{"formula": "amorphous Si27Se50S23", "xc": "ML-r²SCAN+D3", "remark": "a learned potential made the glass", "predicted band gap excluding tail states [eV]": 2.42}
{"formula": "non-crystalline 57.1SiO2–22.1Al2O3–20.7Ta2O5 (mol%)", "xc": "ML-r²SCAN", "remark": "a learned potential made the glass", "predicted band gap (tail states included) [eV]": 3.76}